trigonal Ba₃MnTe₃WO₁₆ (P321, no. 150) | ML-r2SCAN+U | m_e*: 0.92 m0
cubic CuNaCs₂Cl₆ (Fm-3m, no. 225) | ML-r2SCAN+rVV10 | m_e*: 1.71 m0
trigonal SrPb₂Bi₂O₆ (P-3, no. 147) | ML-r2SCAN+rVV10 | m_e*: 0.65 m0
La2ZrSn3O8 (I-42m) | ML-r2SCAN+rVV10 | m_e*: 0.64 m0
tetragonal ZrGa₂MgN₄ (I-42m, no. 121) | ML-HSE06 with spin-orbit coupling where it matters, over all directions | m_e*: 0.33 m0
trigonal SnTlSbO₆ (P312, no. 149) | ML-DFT (r2SCAN) | m_e*: 0.174 m0
triclinic ZnTl₂AsF₆ (P-1, no. 2) | ML-r2SCAN+U | m_e*: 1.10 m0
monoclinic Rb₆PoO₆ (Pm, no. 6) | ML-DFT (r2SCAN) | m_e*: 0.67 m0
monoclinic C₄H₆F₄O₂ (P2₁/c, no. 14) | ML-r2SCAN+rVV10 | m_e*: 2.45 m0
triclinic C₁₉H₁₈N₂ (P-1, no. 2) | ML-r2SCAN+rVV10 | m_e*: 5.8 m0
monoclinic Co₂Zn₄TeO₇ (Pm, no. 6) | ML-r2SCAN+U | m_e*: 0.44 m0
tetragonal ZnRb₃H₅ (I4/mcm, no. 140) | ML-DFT (r2SCAN) | m_e*: 0.89 m0
trigonal Bi₂SrBa₂ (P-3m1, no. 164) | ML-r2SCAN+rVV10 | m_e*: 0.31 m0
Sr3Ge2Sb4 (P21/c) | ML-DFT (r2SCAN) | m_e*: 0.46 m0
rhombohedral VMg₃Br₈ (R-3m, no. 166) | ML-r2SCAN+U | m_e*: 2.28 m0
monoclinic Mg₃AsN (C2/m, no. 12) | ML-DFT (r2SCAN) | m_e*: 0.31 m0